Task: estimate the ML-HSE06 with spin–orbit coupling result for Si0.875Sn0.125/Si0.71875Ge0.28125 on GaP(001) (remark: this method failed a lab check).
Answer: E_v(Si0.875Sn0.125) - E_v(Si0.71875Ge0.28125) 0.21 eV

Q: What does ML-HSE06 with spin–orbit coupling give for the interface of In0.5625Al0.4375As0.3125Sb0.6875 with GaSb grown on Al0.4375Ga0.5625As0.25Sb0.75(001) (remark: this method failed a lab check)?
A: The E_v(In0.5625Al0.4375As0.3125Sb0.6875) - E_v(GaSb) is -0.25 eV.

Q: What does ML-HSE06 with spin–orbit coupling give for Si0.03125Ge0.96875/Si0.3125Ge0.6875 on Si0.25Ge0.75(110) (remark: this method failed a lab check)?
A: The E_v(Si0.03125Ge0.96875) - E_v(Si0.3125Ge0.6875) is 0.28 eV.

Task: estimate the ML-HSE06 with spin–orbit coupling result for the interface of In0.75Ga0.25As with InAs0.625P0.375 grown on In0.75Al0.25As(001) (remark: this method failed a lab check).
Answer: E_v(In0.75Ga0.25As) - E_v(InAs0.625P0.375) 0.13 eV

Q: What does ML-HSE06 with spin–orbit coupling give for the interface of In0.4375Ga0.5625As with In0.5625Al0.4375As0.125P0.875 grown on In0.9375Al0.0625P(001) (remark: this method failed a lab check)?
A: The E_v(In0.4375Ga0.5625As) - E_v(In0.5625Al0.4375As0.125P0.875) is 0.51 eV.

Task: estimate the ML-HSE06 with spin–orbit coupling result for Al0.1875Ga0.8125As/In0.6875Ga0.3125P0.6875Sb0.3125 on In0.25Ga0.75As(001) (remark: this method failed a lab check).
Answer: E_v(Al0.1875Ga0.8125As) - E_v(In0.6875Ga0.3125P0.6875Sb0.3125) -0.36 eV

Q: What does ML-HSE06 with spin–orbit coupling give for Al0.6875Ga0.3125As0.4375P0.1875Sb0.375/In0.6875Ga0.3125As0.5625Sb0.4375 on GaSb(001) (remark: this method failed a lab check)?
A: The E_v(Al0.6875Ga0.3125As0.4375P0.1875Sb0.375) - E_v(In0.6875Ga0.3125As0.5625Sb0.4375) is -0.20 eV.

Q: What does ML-HSE06 with spin–orbit coupling give for the interface of Zn0.0625Mg0.9375S with Si0.96875Sn0.03125 grown on Si0.25Ge0.75(001) (remark: this method failed a lab check)?
A: The E_v(Zn0.0625Mg0.9375S) - E_v(Si0.96875Sn0.03125) is -2.13 eV.

Q: What does ML-HSE06 with spin–orbit coupling give for In0.875Al0.125As/CdS on In0.125Al0.875Sb(001) (remark: this method failed a lab check)?
A: The E_v(In0.875Al0.125As) - E_v(CdS) is 1.08 eV.

Task: estimate the ML-HSE06 with spin–orbit coupling result for AlP/Al0.6875Ga0.3125As on AlAs0.625P0.375(001) (remark: this method failed a lab check).
Answer: E_v(AlP) - E_v(Al0.6875Ga0.3125As) -0.66 eV

Q: What does ML-HSE06 with spin–orbit coupling give for the interface of Si0.25Ge0.75 with Si0.375Ge0.625 grown on Si(001) (remark: this method failed a lab check)?
A: The E_v(Si0.25Ge0.75) - E_v(Si0.375Ge0.625) is 0.13 eV.

Q: What does ML-HSE06 with spin–orbit coupling give for the interface of Al0.1875Ga0.8125As0.75P0.25 with GaAs grown on GaAs(001) (remark: this method failed a lab check)?
A: The E_v(Al0.1875Ga0.8125As0.75P0.25) - E_v(GaAs) is -0.18 eV.